## tetragonal BeSn2Si2O7 (P-42_1m, No. 113)
ML-r2SCAN meta-GGA results
optical dielectric constant calculated with r2SCAN: 3.88

## Ta3NbSn2C2 (P3m1)
ML-r2SCAN meta-GGA results
plasma frequency ω_p: 5.51 eV

## tetragonal Li2BaSnS4 (I-42m, No. 121), V_S, under the most favorable growth conditions for the defect
ML-r2SCAN+rVV10 with HSE06 band edges results
remark: further charges may be stable
midgap formation energy: 1.15 eV

## cubic Li9NS3 (Pm-3m, No. 221)
ML-r2SCAN meta-GGA results
E_f: -1.18 eV per atom

## Nd2AlSO6 (P21/c)
ML-HSE06 hybrid DFT results
remark: 4f levels left out
estimated band gap: 3.69 eV

## melt-quenched amorphous (SiO2)0.86(TiO2)0.14
ML-r2SCAN meta-GGA results
remark: a learned potential made the glass
estimated band gap E_g including band-tail states: 3.97 eV

## monoclinic Bi5Te3PS3 (C2/c, No. 15)
ML-HSE06 hybrid DFT results
estimated band gap: 0.61 eV

## orthorhombic Na3Ca3As2PO12 (Pnma, No. 62)
ML-r2SCAN meta-GGA results
bulk modulus B: 70 GPa